Neural-network predictions for known or invented materials (not first-principles results)

AlS (space group R3m), point defect N_i
functional: an ML model of the study of a defect (r2SCAN+rVV10, against HSE06's band edges)
remark: further charges may be stable
E_f(defect) at EF = (EV + EC)/2 for the most favorable chemical potentials: 2.8 eV

Li8MgZn3Ge4S16 (space group I-42m), point defect Va_S, at the chemical potential limit most favorable to the defect
functional: ML-r2SCAN with HSE06 band edges
remark: further charges may be stable
ΔHf (EF = E_VBM + Eg/2): 1.5 eV